Rough figures, taken from calculations and perturbed at random

approximate HSE06 run on HfZrO4 [Pc], La replacing a Zr atom next to Ti replacing a Hf atom, an ordered alloy (remark: the host may rearrange around La_Zr–Ti_Hf(+1)) finished: transition level below conduction band (+1/0) = 5.09 eV
approximate HSE06 run on m-HfO2, W at a Hf site next to an O vacancy finished: transition level below conduction band (+1/0) = 2.4 eV
approximate HSE06 run on beta-Si3N4, P_Si-O_i complex finished: energy of the 0/-1 transition below the conduction band bottom = 4.15 eV
approximate HSE06 run on alpha-quartz SiO2, nearest-neighbor pair of interstitial H and substitutional S on the O sublattice finished: distance of the +1/-1 level below the conduction band = 2.75 eV
approximate HSE06 run on C [Fd-3m], interstitial C finished: depth of the -1/-2 level below the CBM = 0.12 eV
approximate HSE06 run on zinc-blende GaAs, substitutional N on the As sublattice next to substitutional O on the As sublattice (remark: the host may rearrange around N_As–O_As(-1)) finished: CBM-referenced depth of ε(+1/-1) = 0.5 eV